crystal; method; remark; predicted band gap (tail states excluded) [eV]
amorphous As₄₃Sb₁₁Te₄₆ (at.%); ML-HSE; a learned potential made the glass; 1.31